Surrogate-model predictions

According to ML-r2SCAN+rVV10, Pm-3m TiIr3(100) on R-3m Bi2Te3(0001) (remark: this method failed a lab check: work of separation) has an ideal work of separation of 2.03 J m⁻².